Surrogate-model predictions

| compound | space group | system | functional | remark | result |
|---|---|---|---|---|---|
| zinc-blende ZnS | - | nearest-neighbor pair of Na substituting for Zn and N in place of one S atom | ML-predicted HSE06 | shallow levels aren't counted | distance of the -1/-2 level below the conduction band 2.18 eV |
| α-BeO | - | Ge_Be-K_i pair | ML-predicted HSE06 | shallow levels aren't counted | -1/-2 level below the conduction band minimum 1.07 eV |
| hafnon (HfSiO4) | - | one Be atom in an interstitial position in the first coordination shell of a vacancy on the O sublattice | ML-estimated HSE06 | shallow levels aren't counted | transition level below conduction band (+2/0) 2.28 eV |
| rutile TiO2 | P42/mnm | single Ca atom replacing Ti and the Se_O substitutional defect side by side | ML-predicted HSE06 | shallow levels aren't counted | transition level below conduction band (0/-2) 1.99 eV |
| HfO2 | Pca21 | Lu substituting for Hf beside a C atom occupying a Hf site | ML-estimated HSE06 | shallow levels aren't counted | distance of the +2/+1 level below the conduction band 5.4 eV |
| tetragonal SrTiO3 | - | empty Ti lattice site in the first coordination shell of Re on the Sr sublattice | ML-predicted HSE06 | shallow levels aren't counted | transition level below conduction band (-2/-3) 0.41 eV |
| Hf0.5Zr0.5O2 in hafnia's polar orthorhombic form, with Hf and Zr in alternate (001) planes | - | Ta on Hf's site next to Ta on Hf's site | ML-estimated HSE06 | shallow levels aren't counted | charge transition level (-4/-6) below the conduction band minimum 0.03 eV |
| rutile GeO2 | - | nearest-neighbour configuration of Na on the Ge sublattice and a single Si atom replacing Ge | ML-predicted HSE06 | shallow levels aren't counted | depth of the -1/-2 level below the CBM 2.27 eV |